Estimates from a network trained on simulations for materials that may not exist (not calculations)

We ran ML-r2SCAN+rVV10 on amorphous 63Bi2O3·37Ta2O5 (remark: a learned potential made the glass) and found that its formation energy relative to the pure elements is -2.1 eV per atom.

We ran ML-r2SCAN meta-GGA on the a-SiO2/a-HfO2 heterostructure with a ternary oxide interlayer of 75 cation% Be and 25 cation% Ga (remark: a learned potential made the glass; this method failed a lab check; the HfO2 is largely crystalline) and found that its ΔVt is 0.14 V.

We ran ML-r2SCAN meta-GGA on Ta5B6 on Cd2SeTe(001) and found that its energy per unit interface area is 1.6 J m-2.

When amorphous 67SiO2·33TiO2 is calculated with an ML model of a learned potential, the mass per unit volume is 2.6 g/cc.

We ran ML-r2SCAN+rVV10 on CaIn2Sb2 (P6_3/mmc) and found that its G-modulus is 26 GPa.

When HfNiIrIn (P-3m1) is calculated with ML-r2SCAN meta-GGA, the G-modulus is 58 GPa.

We ran ML-r2SCAN meta-GGA on a (110)-oriented Mn4CoNiGe6B2 surface (C2/m) and found that its specific surface energy is 1.2 J m-2.

When a niobium dopant on a molybdenum site (Nb_Mo) in TmCuMo2O8 (I-4) is calculated with ML-HSE06 hybrid DFT (remark: further charges may be stable; 4f levels left out), the (0/-1) charge transition level above the VBM is 0.5 eV.

We ran ML-GW (G0W0 from r2SCAN) on LiGaMo2O8 (P-1) and found that its estimated band gap is 5.9 eV.

We ran ML-r2SCAN+rVV10 on CoSb2 (P2_1/c) and found that its estimated band gap is 0.0 eV.

We ran an ML model of a learned potential on amorphous Al55Se20Sr17Ti8 oxide and found that its mass per unit volume is 3.5 g/cc.

When a (010)-oriented KTiS2 surface (Amm2) is calculated with ML-r2SCAN meta-GGA, the ionization potential (IP) is 3.0 eV.

When SrIn2SnBi2 (Pmc2_1) is calculated with ML-r2SCAN+rVV10, the plasma energy is 2.8 eV.

We ran ML-r2SCAN meta-GGA on a pair of Fe_Ga and Ga_Fe antisite defects in BaFe(GaO3)F2 (P-62c) (charge: 0) and found that its formation energy of a close antisite pair is 0.8 eV.

When CaMgCl4 (I4_1/a) is calculated with ML-r2SCAN+rVV10, the bulk modulus K is 40 GPa.

We ran ML-r2SCAN+rVV10 on amorphous Mg56Si44 oxynitride with 41% N (remark: a learned potential made the glass) and found that its formation energy relative to the pure elements is -2.2 eV per atom.